ML-r2SCAN meta-GGA gives Li3OBr (lithium oxybromide) in Pm-3m (at 300 K) a median speed (heat carriers) of 3.2 km/s. ML-r2SCAN meta-GGA predicts that Li3AlS3 in Fm-3m (at 300 K) has a median speed (heat carriers) of 3.7 km/s. ML-r2SCAN meta-GGA predicts that Ba2Na2FeAu4O10 in C2 (at 300 K) has a median speed (heat carriers) of 1.9 km/s. ML-r2SCAN+U gives NiInGaF6 in P312 (at 300 K) a median speed (heat carriers) of 1.7 km/s. ML-r2SCAN meta-GGA predicts that BaCdZn2F8 in I-4 (at 300 K) has a median speed (heat carriers) of 1.8 km/s. ML-r2SCAN meta-GGA predicts that BaGe(PO4)2 in C2/c (at 300 K) has a median speed (heat carriers) of 2.7 km/s. ML-r2SCAN+U gives RaNi4O8 in R-3m (at 300 K) a median speed (heat carriers) of 3.2 km/s. ML-r2SCAN+U gives Ba3Al2O6 in I4/mmm (at 300 K) a median speed (heat carriers) of 3.0 km/s.